Estimates from a network trained on simulations for real and hypothetical materials (not calculations):

[an ML model of a dielectric-dependent hybrid + spin-orbit coupling] Ba0.5Pb0.5ZrO3/Ba0.5Sr0.5ZrO3 on KTaO3(001) (remark: this method failed a lab check): conduction-band offset (Ba0.5Sr0.5ZrO3 minus Ba0.5Pb0.5ZrO3) = 0.52 eV
[ML-r2SCAN+rVV10] C7H4O2ClF (P-1): estimated band-gap energy = 3.10 eV